Neural-network predictions for known or invented materials (not simulated directly):

CsMg (P-43n); ML-DFT-r2SCAN; C11 15 GPa